Estimated by a model fitted to DFT

YB<sub>12</sub> (100) deposited on ZrB<sub>12</sub> (100) was studied in surrogate r2SCAN+rVV10, where its work of separation (WoS) equals 6.04 J m-2.
ZrTe<sub>5</sub> (010) deposited on Re (0001) was studied in surrogate r2SCAN+rVV10, where its work of separation (WoS) equals 1.39 J m-2.
R-3m MoB2(01-12) on Pm-3m YPt3(100) was studied in surrogate r2SCAN+rVV10, where its work of separation (WoS) equals 4.3 J m-2.
P-3m1 Ta2C(01-11) on Cmcm Sr2Ta2O7(010) was studied in surrogate r2SCAN+rVV10 (remark: this method failed a lab check: work of separation), where its work of separation (WoS) equals 1.29 J m-2.
Within surrogate r2SCAN+rVV10, Rh (100) deposited on cubic CdS (100) (remark: this method failed a lab check: work of separation) is found to have a work of separation (WoS) of 2.82 J m-2.
R-3m B(11-20) on Pnma SrCO3(101) was studied in surrogate r2SCAN+rVV10, where its work of separation (WoS) equals 0.78 J m-2.
Hf<sub>2</sub>S (10-12) deposited on hexagonal La (0001) was studied in surrogate r2SCAN+rVV10, where its work of separation (WoS) equals 2.49 J m-2.
Li<sub>2</sub>Te (110) deposited on YScO<sub>3</sub> (100) was studied in surrogate r2SCAN+rVV10, where its work of separation (WoS) equals 0.91 J m-2.
Within surrogate r2SCAN+rVV10, NbAu<sub>2</sub> (10-11) deposited on TiSi<sub>2</sub> (001) (Cmcm) is found to have a work of separation (WoS) of 3.13 J m-2.
Pnma Nb2C(100) on R-3c GaF3(01-12) was studied in surrogate r2SCAN+rVV10 (remark: this method failed a lab check: work of separation), where its work of separation (WoS) equals 2.13 J m-2.
Within surrogate r2SCAN+rVV10, InSb (100) deposited on MgO (100) is found to have a work of separation (WoS) of 0.42 J m-2.
Cmcm LaRh(010) on Pnma Ir2Si(100) was studied in surrogate r2SCAN+rVV10, where its work of separation (WoS) equals 3.22 J m-2.